compound & space group & case & functional & remark & result \\
\hline
Ta(110) on Mo2N(100) (anti-anatase structure) & - & - & ML-r2SCAN+rVV10 & this method failed a lab check & work of separation 4.57 J/m² \\
H32N6O14 & #2 & - & ML-DFT-HSE06 & - & estimated band gap 5.78 eV \\
MnSc8Zn2 & #67 & - & ML-DFT-r2SCAN & - & formation energy -0.11 eV/atom \\
Ni(001) deposited on Sc2Si2O7(111) & - & - & ML-r2SCAN+rVV10 with HSE06 band edges & - & electron barrier 2.20 eV \\
Ag with Y in solid solution (550 K) & - & - & ML-DFT-r2SCAN & - & free energy of segregation to grain boundaries -0.42 eV \\
bilayer TaTcTe4 & - & - & ML-r2SCAN+rVV10 & this method failed a lab check & work of separation 0.346 J/m² \\
orthorhombic InO4V & - & neutral point defect Vac_In, In-rich & ML-DFT-r2SCAN & - & formation energy 9.98 eV \\
C10H18BaN2O18 & C2/m & - & ML-r2SCAN+rVV10 & - & hole mass 8.5 m_e \\
Hf4IrPt3 & Pmm2 & - & ML-DFT-r2SCAN & - & shear modulus 54 GPa \\
B4Ga2Mo3 & #71 & Ga–Mo antisite pair, charge: 0 & ML-DFT-r2SCAN & - & energy to exchange two nearby atoms 3.14 eV \\
KNiPS4 & P42/mnm & - & ML-r2SCAN+rVV10 & - & hole mass 5.6 m_e \\
Cr3Hf9N8O20 & #4 & - & ML-r2SCAN+rVV10 & - & estimated band gap 0.85 eV \\